crystal & space group & case & method & remark & result \\
\hline
SiS3 & Cm & - & ML-r2SCAN+rVV10 and PBEsol+U & - & total (electronic + ionic) dielectric constant 5.57 \\
Sc3RuC4/β-Ga2O3 (001) & - & - & ML-r2SCAN & - & interface energy -2.63 J/m² \\
ordered Ga0.25Al0.75N & P3m1 & temperature: 300 & ML-r2SCAN+rVV10 & - & direction-averaged phonon thermal conductivity of the isotopically pure crystal at 300 K from the Boltzmann transport equation with r2SCAN 179 W m-1 K-1 \\
Dy4RhCu & F-43m & - & ML-r2SCAN & 4f levels left out & predicted Eg 0.00 eV \\
a-GeSiTeS (atomic ratio Ge:Si:Te:S = 45:30:18:7) & - & - & ML-r2SCAN+D3 & a learned potential made the glass & energy of formation per atom -0.03 eV/atom \\
tungsten containing dissolved manganese at 550 kelvin & - & - & ML-r2SCAN & - & intergranular segregation free energy -0.66 eV \\
cadmium indate (CdIn2O4) & P21/c & (100) facet, from the bulk band edges & ML-r2SCAN & - & valence band maximum below the vacuum level 6.13 eV \\
Sc2Co2PdCuAl2 & P-4m2 & - & ML-r2SCAN & - & plasma energy ħω_p 3.82 eV \\